Properties predicted by machine learning for real and hypothetical materials (not first-principles results).

When ordered SiTeSe$_{0.5}$S$_{0.5}$ [C2] is calculated with ML-r2SCAN+rVV10, the splitting of the top two valence bands is 0.467 eV.